Estimates for ideal, clean interfaces

Im-3m Ta(100) on Pm-3n V3Sb(100)
functional: ML-predicted r²SCAN+rVV10
W_sep: 4.36 J/m²

tetragonal CoPt(101) grown on TiO2(110) [P42/mnm]
functional: ML-predicted r²SCAN+rVV10
remark: this method failed a lab check: work of separation
W_sep: 0.81 J/m²

Pd2Si(10−11)–La(111) interface
functional: ML-predicted r²SCAN+rVV10
remark: this method has passed no lab check, and failed one on pairs that react
W_sep: 3.03 J/m²

P-6m2 ZrTe(11-20) on Pm-3m AuZn(111)
functional: ML-predicted r²SCAN+rVV10
W_sep: 1.75 J/m²

WO2(100)–AgMg(110) interface
functional: ML-predicted r²SCAN+rVV10
remark: this method has passed no lab check, and failed one on pairs that react
W_sep: 1.63 J/m²

tetragonal Rb2HgO2(001) grown on trigonal La2O2Se(01-11)
functional: ML-predicted r²SCAN+rVV10
W_sep: 0.3 J/m²

cubic Cs(111) grown on cubic AuZn(111)
functional: ML-predicted r²SCAN+rVV10
W_sep: 1.08 J/m²

rhombohedral BaSnF6(11-20) grown on rhombohedral Cr2O3(0001)
functional: ML-predicted r²SCAN+rVV10
W_sep: 0.49 J/m²

hexagonal Ti2AlC(0001) grown on orthorhombic AgCuS(010)
functional: ML-predicted r²SCAN+rVV10
remark: this method failed a lab check: work of separation
W_sep: 3.57 J/m²

tetragonal CoPt(001) grown on tetragonal SnO(001)
functional: ML-predicted r²SCAN+rVV10
remark: this method failed a lab check: work of separation
W_sep: 2 J/m²

Cmcm CrB(111) on I4/mmm In(101)
functional: ML-predicted r²SCAN+rVV10
W_sep: 1.98 J/m²

hexagonal BaAg5(10-10) grown on rhombohedral NaHF2(11-20)
functional: ML-predicted r²SCAN+rVV10
remark: this method failed a lab check: work of separation
W_sep: 0.51 J/m²

cubic ThRh3(100) grown on tetragonal CaHBr(001)
functional: ML-predicted r²SCAN+rVV10
remark: this method failed a lab check: work of separation
W_sep: 0.46 J/m²

Pnma Bi2S3(100) on P63/m Si3N4(10-10)
functional: ML-predicted r²SCAN+rVV10
W_sep: 0.94 J/m²

rhombohedral KLaTe2(10-14) grown on orthorhombic Sr2PdO3(001)
functional: ML-predicted r²SCAN+rVV10
W_sep: 0.55 J/m²

tetragonal NiSi3P4(100) grown on orthorhombic YCuS2(001)
functional: ML-predicted r²SCAN+rVV10
W_sep: 0.49 J/m²

tetragonal NbTe4(111) grown on trigonal Mg3Sb2(0001)
functional: ML-predicted r²SCAN+rVV10
remark: this method failed a lab check: work of separation
W_sep: 0.78 J/m²

cubic HoTl(110) grown on tetragonal CuAlS2(110)
functional: ML-predicted r²SCAN+rVV10
remark: this method failed a lab check: work of separation
W_sep: 1.64 J/m²

cubic ScPt(110) grown on hexagonal SrPd5(0001)
functional: ML-predicted r²SCAN+rVV10
W_sep: 3.71 J/m²

orthorhombic Nb2C(100) grown on monoclinic ScNbO4(010)
functional: ML-predicted r²SCAN+rVV10
remark: this method failed a lab check: work of separation
W_sep: 2.13 J/m²

P63/mmc Ru(10-10) on Fm-3m Pd(110)
functional: ML-predicted r²SCAN+rVV10
W_sep: 4.31 J/m²

B-ended MgB2(10−14)–Y(0001) interface
functional: ML-predicted r²SCAN+rVV10
remark: this method has passed no lab check, and failed one on pairs that react
W_sep: 2.87 J/m²

hexagonal Zr5Si3(10-10) grown on cubic ZnS(110)
functional: ML-predicted r²SCAN+rVV10
remark: this method failed a lab check: work of separation
W_sep: 2.32 J/m²

trigonal NiTe2(0001) grown on trigonal Er2O2Se(0001)
functional: ML-predicted r²SCAN+rVV10
remark: this method failed a lab check: work of separation
W_sep: 0.53 J/m²

P63/mmc PdTe(10-11) on Pbcn W2C(101)
functional: ML-predicted r²SCAN+rVV10
W_sep: 3.05 J/m²

P-62m Pd2Ge(10-10) on P-6m2 InSe(0001)
functional: ML-predicted r²SCAN+rVV10
remark: this method failed a lab check: work of separation
W_sep: 0.77 J/m²

P6/mmm SrAg5(0001) on I4/mmm In(101)
functional: ML-predicted r²SCAN+rVV10
W_sep: 1.67 J/m²

Sc2Si2O7(110)–Nb(110) interface
functional: ML-predicted r²SCAN+rVV10
remark: this method failed a lab check: a work of adhesion's change between two substrates
W_sep: 1.52 J/m²

tetragonal Mo2N(101) grown on tetragonal ZnSnSb2(110)
functional: ML-predicted r²SCAN+rVV10
remark: this method failed a lab check: work of separation
W_sep: 3.05 J/m²

trigonal GeO2(10-10) grown on rhombohedral Sr3V2O8(0001)
functional: ML-predicted r²SCAN+rVV10
W_sep: 1.78 J/m²

cubic ScNi2(111) grown on orthorhombic TlAgTe(001)
functional: ML-predicted r²SCAN+rVV10
remark: this method failed a lab check: work of separation
W_sep: 2.32 J/m²

tetragonal MgTa2O6(100) grown on cubic BaSe(100)
functional: ML-predicted r²SCAN+rVV10
W_sep: 0.71 J/m²